Calculated results with some random noise added

Ag migration by the interstitial mechanism in ZrO2 (P21/c) (monoclinic, charge +2, unpaired electrons: 1) was studied in approximate DFT (r2SCAN), where its migration barrier (in all three dimensions) equals 2.51 eV.

N_O-Mg_Ga in monoclinic gallia was studied in approximate hybrid DFT (HSE06), where its binding energy (positive if they attract) (Fermi level at the conduction band's bottom) equals -0.84 eV.

Va_O-Si_Ga in monoclinic IGZO (P2/m, no. 10) (an ordered alloy) was studied in approximate hybrid DFT (HSE06), where its binding energy (positive if they attract) (Fermi level at mid-gap) equals -0.44 eV.

Within approximate hybrid DFT (HSE06), the point defect Va_Hf in ferroelectric orthorhombic hafnium dioxide (remark: v_Hf(-4) may not be converged; v_Hf can rearrange into a lower defect) is found to have a transition level above valence band (-2/-4) of 2.03 eV.

Ge on Si's site next to Ge on Si's site in β-Si3N4 (P63/m) was studied in approximate hybrid DFT (HSE06), where its binding energy (positive if they attract) (Ge_Si(-2) + Ge_Si(0) → Ge_Si–Ge_Si(-2)) equals 0.21 eV.

Va_O-N_O in rock-salt magnesia was studied in approximate hybrid DFT (HSE06), where its binding energy (positive if they attract) (between neutral defects) equals 2.52 eV.

N_O-C_Si in alpha-quartz silicon dioxide was studied in approximate hybrid DFT (HSE06), where its transition level above valence band (0/-1) equals 3.66 eV.

Arsenic hopping between interstitial positions in corundum aluminium oxide (+5 charge state) was studied in approximate hybrid DFT (HSE06) (remark: r2SCAN's barrier changed by +0.56 eV from the smaller supercell to the larger, so it may not be converged in the cell's size), where its migration barrier (in all three dimensions) equals 3.97 eV.

Within approximate hybrid DFT (HSE06), C on Ge's site next to P on Ge's site in diamond-cubic Ge (Fd-3m) is found to have a transition level above valence band (0/-1) of 0.1 eV.

Within approximate hybrid DFT (HSE06), La on Zr's site next to N on O's site in ZrSiO4 (I41/amd) (remark: La_Zr–N_O(+3) may not be converged; the host may rearrange around La_Zr–N_O(+3)) is found to have a transition level above valence band (+3/+1) of 1.21 eV.

B migration by the interstitial mechanism in ZnTe (F-43m) (zinc-blende, charge -1) was studied in approximate hybrid DFT (HSE06), where its migration barrier (in all three dimensions) equals 0.77 eV.

Molybdenum hopping between interstitial positions in zinc-blende ZnS (neutral) was studied in approximate DFT (r2SCAN) (remark: At the highest saddle the closed shell isn't the lowest electronic state; If the spin changes on the way, to 4 unpaired electrons, the barrier in r2SCAN could be as low as 0.73 eV; If the spin changes on the way, to 4 unpaired electrons, the barrier in HSE06 could be as low as 0.77 eV; If the spin changes on the way, to 2 unpaired electrons, the barrier in r2SCAN in the smaller cell could be as low as 1.20 eV), where its migration barrier (in all three dimensions) equals 1.86 eV.

Within approximate hybrid DFT (HSE06), H_i-Mg_Hf in monoclinic ordered Hf0.5Zr0.5O2 (Pc, no. 7) (an ordered alloy) (remark: the host may rearrange around Mg_Hf(0)) is found to have a binding energy (positive if they attract) (between neutral defects) of 4.89 eV.

Within approximate hybrid DFT (HSE06), Va_N-C_Ga in wurtzite gallium(III) nitride (remark: C_Ga–v_N can rearrange into a lower defect) is found to have a binding energy (positive if they attract) (Fermi level at mid-gap) of 0.9 eV.

Va_In-Mg_In in zinc-blende indium(III) phosphide was studied in approximate hybrid DFT (HSE06) (remark: Mg_In–v_In can rearrange into a lower defect; v_In can rearrange into a lower defect), where its binding energy (positive if they attract) (Mg_In(-1) + v_In(-2) → Mg_In–v_In(-3)) equals -0.71 eV.

Si_Al-Hf_Al in rhombohedral perovskite lanthanum aluminum oxide was studied in approximate hybrid DFT (HSE06), where its binding energy (positive if they attract) (Hf_Al(+1) + Si_Al(+1) → Hf_Al–Si_Al(+2)) equals -0.19 eV.

Diffusion of zinc-site aluminum via zinc vacancies in zinc-blende ZnSe (-1 charge state) was studied in approximate hybrid DFT (HSE06), where its migration barrier (in all three dimensions) equals 1.65 eV.

Li_i-C_Si in diamond cubic silicon was studied in approximate hybrid DFT (HSE06), where its binding energy (positive if they attract) (Fermi level at the valence band's top) equals 0.17 eV.

Copper hopping between interstitial positions in rutile stannic oxide (+1 charge state) was studied in approximate hybrid DFT (HSE06), where its migration barrier (along [0 0 1]) equals 0.2 eV.

N_O-F_O in bixbyite indium sesquioxide was studied in approximate hybrid DFT (HSE06), where its binding energy (positive if they attract) (F_O(+1) + N_O(+3) → F_O–N_O(+4)) equals -0.99 eV.

Va_N-Zn_Al in wurtzite aluminum nitride was studied in approximate hybrid DFT (HSE06), where its binding energy (positive if they attract) (Zn_Al(-1) + v_N(+2) → Zn_Al–v_N(+1)) equals 1.77 eV.

Si_La-Ge_La in hexagonal lanthanum(III) oxide was studied in approximate hybrid DFT (HSE06) (remark: some electrons of Ge_La–Si_La(-4) may be the host's own; Ge_La–Si_La(-4) may not be converged; the host may rearrange around Ge_La–Si_La(-4)), where its binding energy (positive if they attract) (Ge_La(-3) + Si_La(-1) → Ge_La–Si_La(-4)) equals -0.5 eV.

Within approximate hybrid DFT (HSE06), Al on Si's site next to a vacancy of O in HfSiO4 (I41/amd) is found to have a transition level below conduction band (-1/-2) of 0.51 eV.

H_i-F_S in 2H-molybdenum(IV) sulfide (P63/mmc, no. 194) was studied in approximate hybrid DFT (HSE06), where its binding energy (positive if they attract) (Fermi level at the valence band's top) equals -0.15 eV.